1. monolayer PtS2/Zr(0001): ML-r²SCAN+rVV10 unrelaxed separation energy per unit area 5.17 J m⁻²
2. (111)-oriented HgAl4Te7 surface in Pc, from the bulk band edges: ML-r²SCAN+rVV10 ionization potential (IP) 5.56 eV
3. CuTiMoO6 in P-31c: ML-DFT (r2SCAN) bulk modulus K 149 GPa
4. Co8GaBi in I4/mmm: ML-hybrid DFT (HSE06) estimated Eg 0.00 eV
5. Ni23HgY7PoS32 in Cm: ML-r²SCANh estimated Eg 0.46 eV
6. glassy germanium silicon lanthanum oxide (Si/(Ge+Si+La) = 0.27, La/(Ge+Si+La) = 0.12): ML-DFT (r2SCAN) (remark: a learned potential made the glass) dielectric constant κ (static) 7.38
7. Pd on Ga2AsP(001): ML-DFT (r2SCAN) interfacial energy -1.48 J m⁻²
8. Mg2ZnBi6O12 in C2/m, at 300 K: ML-DFT (r2SCAN) isotope-pure lattice thermal conductivity (LTC) 1.87 W m-1 K-1